Output of a DFT surrogate for known or invented materials (not calculations).

With ML-r2SCAN+rVV10, we obtain for glassy Li17Sb21Te62 (at.%) (remark: a learned potential made the glass) a density of 5.52 g/cm³.
With ML-r²SCAN, we obtain for La32TeSe7S40 (P21/m) a static permittivity of 19.4.
Calculations on the cadmium sulfide/Si0.625Ge0.25Sn0.125 heterojunction on a (110) Ge substrate with ML-HSE06 with spin–orbit coupling (remark: this method failed a lab check) yield a hole barrier from the first layer into the second of -1.62 eV.
Calculations on the (101) surface of Mn8AlSi7N16 (P-4) with ML-r²SCAN yield a work function of 4.12 eV.
With ML-r2SCAN+rVV10, we obtain for Bi2CdS4 (C2/m) an energy of formation of -0.52 eV/atom.
Calculations on zirconium in nickel at 500 K with ML-r²SCAN yield a free energy of segregation to grain boundaries of -1.15 eV.
Calculations on LaCu3Sc4O12 (Im-3) with ML-HSE yield an electronic permittivity of 5.64.
Calculations on an amorphous SiO2/HfO2 stack with an oxide layer whose cations are 50% barium and 50% radium with ML-r²SCAN (remark: a learned potential made the glass; this method failed a lab check; the HfO2 is largely crystalline) yield a threshold shift of -1.271 V.
With an ML model of a dielectric-dependent hybrid with spin–orbit coupling, we obtain for the β-AlxIn1−xGaO3 (x = 0.75)/β-Al1.25In0.25Ga0.5O3 heterojunction on a (010) β-Al0.5In0.5GaO3 substrate (remark: this method failed a lab check) a hole barrier from the first layer into the second of 0.17 eV.
With ML-r²SCAN, we obtain for the (013) face of HgZnGeS4 (I222) an ionization energy of 6.29 eV.
With ML-r2SCAN+rVV10 with HSE06 band edges, we obtain for the Ag2ZnSiO4(010)/gallium phosphide (110) heterojunction a valence offset (film less substrate) of -1.32 eV.
With ML-r²SCAN, we obtain for Be3(VO4)2 (C2/c) a mean electron mass of 7.3 m_e.
Calculations on SrZr3Be2P2C15 (P21/m) with ML-HSE yield a predicted band gap of 0.00 eV.
Calculations on CsLiSe (P4/nmm) with ML-r²SCAN yield a bulk modulus of 20.4 GPa.
With an ML model of the study of adsorption in HSE06+D4 (starting from r2SCAN's structures), we obtain for the (100) face of MgInAl (C2/m) an adsorption energy of F by HSE06+D4 of -1.66 eV.
With ML-r²SCAN, we obtain for KAg2VS4 (I-42m) a shear modulus of 11.2 GPa.
With ML-r²SCAN, we obtain for chlorine in aluminum at 450 K a free energy of segregation to grain boundaries of -1.41 eV.
With ML-HSE, we obtain for the (110) face of Ta2Pd3S8 (Pbam) (from the bulk band edges) an ionization energy of 6.01 eV.
With an ML model of a learned potential, we obtain for amorphous As79Ti8La7Mg6 oxide a density of 3.82 g/cm³.
Calculations on Nb2O5 (P21/m) with ML-r2SCAN+rVV10 yield a hole mass of 3.6 m_e.
Calculations on the neutral Ag vacancy (V_Ag) in MgSiAgP7Pb (P21/c) (Ag-rich limit) with ML-r²SCAN yield a defect formation energy of 1.05 eV.
With ML-r2SCAN+rVV10, we obtain for the (0001) face of Lu2S3 (P-6c2) a surface energy of 0.60 J/m2.
With ML-HSE, we obtain for a N-on-O substitution (N_O) in LaRhO3 (Pnma) (remark: further charges may be stable) a transition level above valence band (0/-1) of 1.48 eV.
Calculations on Ti6Ni4Ru3Pt (P3m1) with ML-r²SCAN yield a predicted band gap of 0.00 eV.